compound & space group & functional & maximum piezoelectric strain constant in shear [pC/N] \\
\hline
CdNiS$_{2}$ & P$\bar{4}$m2 & ML-r2SCAN+U+rVV10 and HSE06 & 12.8 \\
Cs$_{8}$Cu$_{2}$Po$_{9}$Se$_{4}$ & Cmc2$_{1}$ & ML-r2SCAN+rVV10 and r2SCAN & 12.1 \\